Estimated by a model fitted to DFT

According to ML-r2SCAN+rVV10, Fm-3m MgO(100) on Fdd2 Sr3P4(010) has a work of separation W_sep of 0.5 J m-2. According to ML-r2SCAN+rVV10, cubic NiMnSb(111) on trigonal hafnium disulfide (0001) (remark: this method failed a lab check: work of separation) has a work of separation W_sep of 1.3 J m-2. According to ML-r2SCAN+rVV10, I41md NbP(101) on Pm-3m RbCaF3(100) (remark: this method failed a lab check: work of separation) has a work of separation W_sep of 0.8 J m-2. At the ML-r2SCAN+rVV10 level, P-3m1 NiTe2(0001) on P6/mmm AlB2(0001) shows a work of separation W_sep of 1 J m-2. According to ML-r2SCAN+rVV10, P6/mmm CoSn(0001) on I-42m V3S(101) has a work of separation W_sep of 4.1 J m-2. At the ML-r2SCAN+rVV10 level, orthorhombic platinum silicide (011) on tetragonal ruthenium dioxide (101) shows a work of separation W_sep of 2.4 J m-2. According to ML-r2SCAN+rVV10, rhombohedral Pd20Te7(01-12) on cubic erbium arsenide (100) has a work of separation W_sep of 1.7 J m-2. According to ML-r2SCAN+rVV10, P63/mmc Mg(0001) on Fd-3m YPt2(110) has a work of separation W_sep of 2.7 J m-2. According to ML-r2SCAN+rVV10, hexagonal rhenium(0001) on cubic palladium diarsenide (111) has a work of separation W_sep of 3.4 J m-2. At the ML-r2SCAN+rVV10 level, orthorhombic Zn2PN3(100) on orthorhombic RuAl2(101) shows a work of separation W_sep of 2 J m-2. According to ML-r2SCAN+rVV10, cubic Co2FeSi(111) on cubic lanthanum tristannide (110) has a work of separation W_sep of 3 J m-2. According to ML-r2SCAN+rVV10, titanium dioxide (100) (P4_2/mnm) on hexagonal scandium oxysulfide (0001) has a work of separation W_sep of 1 J m-2. According to ML-r2SCAN+rVV10, F-43m InSb(110) on Pnma GeSe(100) has a work of separation W_sep of 0.3 J m-2. According to ML-r2SCAN+rVV10, orthorhombic Ir2Si(001) on orthorhombic calcium bromide (110) (remark: this method failed a lab check: work of separation) has a work of separation W_sep of 0.5 J m-2. According to ML-r2SCAN+rVV10, cubic iridium(110) on cubic MgPd(110) has a work of separation W_sep of 3.8 J m-2. According to ML-r2SCAN+rVV10, tetragonal iridium oxide (101) on orthorhombic dicalcium stannide (100) (remark: this method failed a lab check: work of separation) has a work of separation W_sep of 2.4 J m-2. According to ML-r2SCAN+rVV10, cubic BaMoO3(100) on cubic TmTl(110) has a work of separation W_sep of 2.8 J m-2. At the ML-r2SCAN+rVV10 level, P6322 Ni3N(11-21) on Fm-3m PaAs(100) shows a work of separation W_sep of 3 J m-2. According to ML-r2SCAN+rVV10, I4/mmm Pt2Si(100) on Pnma PtSi(011) has a work of separation W_sep of 2.6 J m-2. At the ML-r2SCAN+rVV10 level, hexagonal tungsten carbide (11-20) on cubic holmium monotelluride (100) shows a work of separation W_sep of 2.1 J m-2. At the ML-r2SCAN+rVV10 level, Pm-3m NdZn(100) on P-3m1 Ta2C(01-11) shows a work of separation W_sep of 2.9 J m-2. According to ML-r2SCAN+rVV10, cubic indium monotelluride (100) on cubic scandium oxide (100) (remark: this method failed a lab check: work of separation) has a work of separation W_sep of 0.9 J m-2. At the ML-r2SCAN+rVV10 level, orthorhombic molybdenum digermanide (100) on monoclinic XeF3(10-1) (remark: this method failed a lab check: work of separation) shows a work of separation W_sep of 2.7 J m-2. At the ML-r2SCAN+rVV10 level, cubic lanthanum phosphide (100) on cubic silver phosphate (100) shows a work of separation W_sep of 1.9 J m-2. According to ML-r2SCAN+rVV10, cubic gallium arsenide (100) on tetragonal AlInAs2(112) [zincblende (110)] has a work of separation W_sep of 1 J m-2. At the ML-r2SCAN+rVV10 level, P63/mmc Na3Sb(10-10) on Pnma GdGaO3(110) shows a work of separation W_sep of 1 J m-2. According to ML-r2SCAN+rVV10, P42/mnm TaO2(100) on I4/mcm Mo5Si3(100) has a work of separation W_sep of 2.2 J m-2. At the ML-r2SCAN+rVV10 level, P-3m1 MgAl2C2(0001) on I-42m Cu2CdGeSe4(001) shows a work of separation W_sep of 0.9 J m-2. At the ML-r2SCAN+rVV10 level, orthorhombic Ca3GeO(110) on orthorhombic calcium orthostannate (010) shows a work of separation W_sep of 2 J m-2. At the ML-r2SCAN+rVV10 level, hexagonal lanthanum(0001) on cubic thorium mononitride (100) shows a work of separation W_sep of 2 J m-2. At the ML-r2SCAN+rVV10 level, hexagonal titanium silicon carbide (0001) on cubic niobium-germanium(100) shows a work of separation W_sep of 4.8 J m-2. At the ML-r2SCAN+rVV10 level, cubic actinium(110) on cubic niobium nitride (100) shows a work of separation W_sep of 1.5 J m-2.